Estimates, from a fitted model

Columns: ML-estimated bulk modulus K [GPa]; ML-estimated formation enthalpy per atom [eV/atom]; ML-estimated volume per atom V₀ [Å³]; ML-estimated polycrystalline shear modulus [GPa]
Eu1 Ge6 (Pm-3m, no. 221) 65 -0.25 20.8 36.5
RbBa3CaRe3H30 24.0 -0.29 11.24 15.0
Al2 Ga2 O7 Sr1 101 -3.0 13.77 42.4
NdFeAsO0.91F0.09 96 -1.9 16.95 48.6
Ba1 C2 Ca1 O7 Rb2 48.9 -2.4 15.71 23.8
Co0.94Ni0.06O2 63 -1.0 10.61 37.7
La2Pt2O7 175 -2.2 13.21 68
Cr3 Na2 O8 Sb1 127 -2.2 11.00 65
I1 Tb1 Te1 21.7 -1.6 37.7 12.8
TiFe0.75Ni0.25Co0.25Sb 134 -0.54 16.51 69
Ba3 Ir2 O7 122 -2.1 15.32 43.1
O25 Si2 Sn3 V6 58 -2.3 15.11 35.8
F1 I1 Pd1 (P4/nmm, no. 129) 29.1 -0.9 21.9 11.7
Ca1 Mn1 N4 Nd1 109 -0.9 13.81 57
Mg0.6734Zn0.2886In0.098Ge0.94O2.989 134 -2.3 11.33 60
V0.89Al0.11 161 -0.11 14.03 59
NdDyO3 151 -3.8 14.71 71
C2 Fe3 210 0.06 9.00 99
ZrTa6As2O22 135 -2.8 13.93 58
Ga7 V3 111 -0.19 15.34 77
Al0.43Pt3.57 275 -0.29 14.78 76
Ga1 Ge4 Na1 O10 86 -2.0 12.76 34.3
K0.006Ca0.01Zn0.96Cu0.024CO3 123 -1.7 9.54 51
Hf1 In1 Se1 98 -0.9 21.2 50.1
Dy1 Pd1 Sb1 (F-43m, no. 216) 97 -1.2 23.0 46.1
K3Ni2C3N7O15 27.0 -0.73 13.73 13.1
K2CoH4 17.6 -0.22 16.34 9.5
AgMnH2CSO6 41.2 -1.3 11.71 16.0
Fe2W3C 331 -0.02 12.11 138
Eu2 Fe1 H6 50.1 -0.59 11.12 34.4
gold(I) oxide (Au2O) 79 -0.01 17.88 6.9
H2 Ni1 O6 Se1 Zn2 65 -1.3 10.96 29.5